# Surrogate-model predictions for real and hypothetical materials (not first-principles results)

Calculations on the (202̄1) facet of hexagonal Ti₂NiC (#194) with an ML model of the study of adsorption in HSE06+D4 (starting from r2SCAN's structures) yield a ΔE_ads of H (HSE06-D4) of -1.23 eV.
Calculations on the (112) facet of tetragonal HoRh₂Si (#139) with an ML model of the study of adsorption in HSE06+D4 (starting from r2SCAN's structures) yield a ΔE_ads of H (HSE06-D4) of -0.78 eV.
Calculations on the (11-1) surface of GaAl2P3 (Cc) with an ML model of the study of adsorption in HSE06 (starting from r2SCAN+rVV10's structures) yield an energy of sulfur adsorption with the Heyd–Scuseria–Ernzerhof (HSE06) functional of -0.17 eV.
With ML-DFT-r2SCAN, we obtain for the (101̄0) facet of hexagonal Ta₃S₄ (#176) a N adsorption energy (r2SCAN) of -2.43 eV.
With an ML model of the study of adsorption in HSE06 (starting from r2SCAN's structures), we obtain for the (201̄) facet of monoclinic MgTa₄₄B₉₀ (#12) a HSE06 adsorption energy of OH of -1.01 eV.
Calculations on the (001) surface of FeV2 (Pnma) with an ML model of the study of adsorption in HSE06 (starting from r2SCAN's structures) yield an energy of nitrogen adsorption with the Heyd–Scuseria–Ernzerhof (HSE06) functional of -2.40 eV.
With ML-RPBE, we obtain for the (100) facet of orthorhombic Ge₄GaPt₂ (#63) a *OH adsorption energy ΔE from RPBE of -0.23 eV.
With an ML model of the study of adsorption in HSE06 (starting from r2SCAN+rVV10's structures), we obtain for the (001) facet of tetragonal La₂Pd₅N₂ (#123) a HSE06 adsorption energy of CO of -1.35 eV.
With ML-RPBE, we obtain for the (110) facet of tetragonal Th₃Se (#82) a DFT-RPBE adsorption energy E_ads of O of -2.84 eV.
With ML-RPBE, we obtain for the (201̄) facet of monoclinic Y₃FeSe (#11) a DFT-RPBE adsorption energy E_ads of H of -0.89 eV.
Calculations on the (0001) facet of rhombohedral Ni₃Pd₄Cu (#166) with ML-DFT-r2SCAN yield an O adsorption energy (r2SCAN) of 1.08 eV.
With ML-RPBE, we obtain for the (110) surface of ScTi3S6 (I41/amd) a DFT-RPBE adsorption energy E_ads of H of 0.43 eV.